Properties predicted by machine learning for real and hypothetical materials (not first-principles results).

ML-r²SCAN run on orthorhombic SnAs (Cmcm, No. 63), point defect V_Sn⁰, Sn-rich finished: formation energy = 1.0 eV
ML-r2SCAN+rVV10 run on monoclinic C₁₀H₁₂Pb₂N₁₀O₂ (P2₁/c, No. 14) finished: mh* = 3.1 mₑ
ML-r²SCAN run on monoclinic ZnCuO₂ (C2, No. 5), (011) facet finished: E_surf = 1.1 J m⁻²
ML-r2SCAN+D3 run on amorphous Ge30Sb3Se67 (remark: a learned potential made the glass) finished: ΔEf = -0.2 eV/atom
ML-r2SCAN+rVV10 with HSE06 band edges run on spinel-type MgGa₂O₄(001)–AgMg(110) interface finished: ΦBn = 0.8 eV
ML-r2SCAN+U run on orthorhombic Cu₆Rb₇O₁₃ (Cmcm, No. 63) finished: mh* = 20 mₑ
ML-r²SCAN run on Mg15Sb4Pd15 (P-31m) finished: ΔEf = -0.6 eV/atom
ML-r2SCAN+rVV10 run on monoclinic Bi₂S₃ (P2₁/m, No. 11), (101) facet, from the bulk band edges finished: valence band maximum below the vacuum level = 5.9 eV
an ML model of a dielectric-dependent hybrid + SOC run on junction between Y₀.₅La₀.₅LuO₃ and Pb₀.₅Sr₀.₅ZrO₃ (substrate: PbHfO₃(001)) (remark: this method failed a lab check) finished: conduction-band edge of Sr₀.₅Pb₀.₅ZrO₃ above that of La₀.₅Y₀.₅LuO₃ = -1.8 eV
ML-r2SCAN+rVV10 run on film of zircon-type TbAsO₄(100) on hexagonal MoSe₂(0001) (remark: this method failed a lab check) finished: separation work = 0.3 J m⁻²
ML-r²SCAN run on Ti2CN (Imma) finished: rigidity modulus = 212 GPa
ML-r²SCAN run on tetragonal ZnCdSe₂ (I-42d, No. 122) finished: ΔEf = -0.8 eV/atom